Neither calculated nor measured, every value below is a machine-learned model's estimate of what the named method would find. Some random noise has been added.

Within surrogate DFT-HSE06, the total binding energy (neutral cluster relative to all its separate neutral parts, positive if bound) for the dopant-decorated vacancy TeAs2V in diamond-cubic Ge (Fd-3m) comes to 5.6 eV.
We report the surrogate DFT-HSE06 binding energy (positive if they attract) (between neutral defects) for the Cr_i–N_i complex in Si-I as 1.8 eV.
In the case of a monovacancy with two Al and one B substituted in its first shell in diamond cubic Si (Fd$\bar{3}$m) (remark: all defects neutral), the total cluster binding energy from surrogate DFT-HSE06 is 2.94 eV.
At the surrogate DFT-HSE06 level, the stepwise interstitial binding energy for one platinum atom in an interstitial position bound to a vacancy whose nearest neighbours include one Ga in diamond-cubic Ge (remark: all defects neutral) is 4.2 eV.
If you need the binding energy Eb (positive means attraction) for neutral pair from neutral constituents for the beryllium–sodium complex (Be_Si–Na_Ge) in zinc-blende Si₀.₅Ge₀.₅ (F4̄3m, No. 216, chemically ordered alloy), surrogate DFT-HSE06 gives about 2.1 eV.
Surrogate DFT-HSE06 predicts the trap binding energy (last interstitial only, all species neutral, positive if trapped) for one sulfur atom in an interstitial position bound to the vacancy-dopant cluster In4V in Si-I to be about 4.0 eV.
Our surrogate DFT-HSE06 estimate of the Eb (neutral pair from neutral constituents, positive means attraction) for the (Pd_{Ge}–Nb_{Ge}) defect complex in germanium is 1.4 eV.
Next is a substitutional cobalt impurity next to a substitutional yttrium impurity in silicon (Si), where surrogate DFT-HSE06 puts the binding energy (positive if they attract) (between neutral defects) at 1.8 eV.
For the pairing energy (positive if bound) for neutral pair from neutral constituents of the In-Al pair (In$_{\mathrm{Si}}$–Al$_{\mathrm{i}}$) in diamond cubic Si, surrogate DFT-HSE06 yields 1.8 eV.
As for a pair made of a substitutional Li impurity at the Ge site and an interstitial Hf atom in zinc-blende Si<sub>0.5</sub>Ge<sub>0.5</sub> (F-43m, ordered mixed crystal), the binding energy of the complex (energy cost of separating the pair) for neutral defects with surrogate DFT-HSE06 comes out at 2.96 eV.
